These calculated values have been blurred a little, so none is exact

formula & symmetry & case & functional & remark & result \\
\hline
Au & Fm-3m & Co migration by the vacancy mechanism, fcc, on Au's site, paired with a vacancy of Au & approximate DFT (r2SCAN) & - & barrier to long-range migration in three dimensions 0.6 eV \\
zinc-blende gallium(III) arsenide & - & diffusion of gallium-site scandium via gallium vacancies, q=-3 & approximate DFT (r2SCAN) & - & barrier to long-range migration in three dimensions 1.93 eV \\
wurtzite gallium(III) nitride & - & silver hopping between interstitial positions, q=+1 & approximate DFT (r2SCAN) & - & E$_m$ in the (0 0 1) plane 0.45 eV \\
bulk 2H-molybdenum(IV) sulfide & - & zirconium hopping between interstitial positions, q=0 & approximate hybrid DFT (HSE06) & In r2SCAN a form with the displaced host atom further from the guest, or the host further rearranged, lies up to 0.3 eV below the lowest compact form & E$_m$ in the (0 0 1) plane 1.3 eV \\